Formula & Space group & Functional & Formation energy [eV atom⁻¹] \\
\hline
Ta2Al3V4Au18 & R-3m & ML-DFT-r2SCAN & -0.19 \\
triclinic K$_3$LiMgH$_9$Au & P$\bar{1}$, No. 2 & ML-DFT-r2SCAN & -0.30 \\
Sc3O4 & Cmcm & ML-DFT-r2SCAN & -3.60 \\
cubic SrTh$_3$N$_4$ & Pm$\bar{3}$m, No. 221 & ML-DFT-r2SCAN & -1.63 \\
BaAuSe2 & P4mm & ML-HSE06+D3 & -1.14 \\
triclinic CuPt$_3$CrS$_5$ & P1, No. 1 & ML-r2SCAN+rVV10 & -0.52 \\
cubic Co$_2$IrGa & F$\bar{4}$3m, No. 216 & ML-DFT-r2SCAN & -0.18 \\
tetragonal BaRuGeH & P4/nmm, No. 129 & ML-DFT-r2SCAN & -0.57 \\
trigonal Ba$_2$Mn$_3$Ag$_2$S$_6$ & P$\bar{3}$m1, No. 164 & ML-r2SCAN+rVV10 & -1.27 \\
cubic Mn$_4$GeAs$_3$ & Pm$\bar{3}$m, No. 221 & ML-DFT-r2SCAN & -0.30 \\
monoclinic Cu$_4$Si$_2$Te$_3$S$_3$ & C2, No. 5 & ML-DFT-r2SCAN & -0.29 \\
triclinic AgAuSc$_2$O$_4$ & P1, No. 1 & ML-r2SCAN+rVV10 & -2.49 \\